Answer: the room-temperature ML-estimated hardness of LaEr₃S₆ is 210 HV.
Answer: the room-temperature ML-estimated isotropic shear modulus of ZnTiNi₂Bi₂ is 44.2 GPa.